Rough figures, taken from calculations and perturbed at random

compound, space group, system, method, remark, result
alpha-quartz silica, "P3_221, trigonal", aluminum-fluorine pair (Al_Si–F_i), approximate HSE06, Al_Si–F_i(0) can rearrange into a lower defect; Al_Si–F_i can rearrange into a lower defect; F_i can rearrange into a lower defect, binding energy Eb for (Al_Si–F_i) (q = 0) from Al_Si (q = 0) + F_i (q = 0) (energy cost of separating the pair) 1.44 eV
wurtzite gallium nitride, -, manganese-vacancy pair (MnGa–VN), approximate HSE06, -, binding energy Eb for neutral defects (energy cost of separating the pair) 2.91 eV
ordered Hf0.5Zr0.5O2, "Pc, monoclinic", "aluminum-tungsten pair (AlZr–WHf), an ordered alloy", approximate HSE06, -, binding energy Eb for (Al_Zr–W_Hf) (q = -2) from Al_Zr (q = -1) + W_Hf (q = -1) (energy cost of separating the pair) 0.26 eV
monoclinic HfO2, P21/c, Lu on Hf's site next to interstitial Li, approximate HSE06, -, binding energy Eb for (Lu_Hf–Li_i) (q = 0) from Lu_Hf (q = -1) + Li_i (q = +1) (energy cost of separating the pair) 0.35 eV